Surrogate-model predictions

1. AuSn4 (010) grown on In (001): ML-estimated r²SCAN+rVV10 ideal work of separation 0.83 J/m2
2. CrGeTe3 (0001) grown on PbF2 (111): ML-estimated r²SCAN+rVV10 ideal work of separation 0.31 J/m2
3. Cr3C2 (100) grown on Ca3Ti2O7 (100): ML-estimated r²SCAN+rVV10 (remark: this method failed a lab check: work of separation) ideal work of separation 1.5 J/m2
4. Fm-3m HfN(100) on Pm-3m CoGa(110): ML-estimated r²SCAN+rVV10 ideal work of separation 2.67 J/m2